Sr2ZrO4 (Pbam, orthorhombic), strontium–zirconium anti-site defect pair, charge: 0 by ML-r²SCAN -> energy to exchange two nearby atoms 1.62 eV
CaTi4O8 (R-3m, rhombohedral), calcium–titanium anti-site defect pair, charge: 0 by ML-r2SCAN+U -> energy to exchange two nearby atoms 1.82 eV
Au2GeP3 (P2/c, monoclinic), gold–phosphorus anti-site defect pair, charge: 0 by ML-r²SCAN -> energy to exchange two nearby atoms 1.51 eV
Al7InN8 (Cm, monoclinic), aluminum–indium anti-site defect pair, charge: 0 by ML-r²SCAN -> energy to exchange two nearby atoms -0.55 eV
V3Zr (Pm-3n, cubic), zirconium–vanadium anti-site defect pair, charge: 0 by ML-r²SCAN -> energy to exchange two nearby atoms 0.66 eV
NaRaIrH6 (F-43m), Ra and Na on each other's sites, charge: 0 by ML-r²SCAN -> energy to exchange two nearby atoms 0.54 eV
Sc3NiN4 (Immm, orthorhombic), nickel–scandium anti-site defect pair, charge: 0 by ML-r²SCAN -> energy to exchange two nearby atoms 2.26 eV
B4O5S (C2), S and B on each other's sites, charge: 0 by ML-r²SCAN -> energy to exchange two nearby atoms 6.07 eV
NaLi3CuAgSb2 (Pmm2, orthorhombic), silver–lithium anti-site defect pair, charge: 0 by ML-r2SCAN+rVV10 -> energy to exchange two nearby atoms 0.31 eV
La2Cu3Al5 (P4mm, tetragonal), lanthanum–copper anti-site defect pair, charge: 0 by ML-r²SCAN -> energy to exchange two nearby atoms 3.44 eV
SnSi3O8 (P3221, trigonal), tin–silicon anti-site defect pair, charge: 0 by ML-r²SCAN -> energy to exchange two nearby atoms 1.68 eV
Mg6NiO8 (Fm-3m, cubic), magnesium–nickel anti-site defect pair, charge: 0 by ML-r2SCAN+U -> energy to exchange two nearby atoms 2.78 eV
Y5Zr6NbN12 (P4/mmm, tetragonal), yttrium–zirconium anti-site defect pair, charge: 0 by ML-r²SCAN -> energy to exchange two nearby atoms -0.43 eV
CaMg5 (P6/mmm, hexagonal), calcium–magnesium anti-site defect pair, charge: 0 by ML-r²SCAN -> energy to exchange two nearby atoms 0.79 eV
La5Rh2In4 (Pbam, orthorhombic), indium–rhodium anti-site defect pair, charge: 0 by ML-r²SCAN -> energy to exchange two nearby atoms 1.14 eV
K2Li2CeS4 (C2/m, monoclinic), sulfur–cerium anti-site defect pair, charge: 0 by ML-r2SCAN+rVV10 -> energy to exchange two nearby atoms 5.50 eV
Cu2InAlSe4 (I-4, tetragonal), aluminum–indium anti-site defect pair, charge: 0 by ML-r²SCAN -> energy to exchange two nearby atoms 0.04 eV
CaFe2O4-type BaDy2O4, barium–dysprosium anti-site defect pair, charge: 0 by ML-r²SCAN -> energy to exchange two nearby atoms 2.17 eV
Sr3Se2O9 (P63/mmc, hexagonal), oxygen–strontium anti-site defect pair, charge: 0 by ML-r2SCAN+rVV10 -> energy to exchange two nearby atoms 6.85 eV
Y4SiSe3 (I4/mmm), Si and Y on each other's sites, charge: 0 by ML-r²SCAN -> energy to exchange two nearby atoms 8.83 eV
CeZr7O16 (P1), Ce and Zr on each other's sites, charge: 0 by ML-r²SCAN -> energy to exchange two nearby atoms -0.14 eV
HfSiO4 (F-43m, cubic), silicon–hafnium anti-site defect pair, charge: 0 by ML-r²SCAN -> energy to exchange two nearby atoms 2.45 eV
RuAl (Pm-3m), Al and Ru on each other's sites, charge: 0 by ML-r²SCAN -> energy to exchange two nearby atoms 2.14 eV
Ge3Si (C2/m, monoclinic), germanium–silicon anti-site defect pair, charge: 0 by ML-r²SCAN -> energy to exchange two nearby atoms -0.04 eV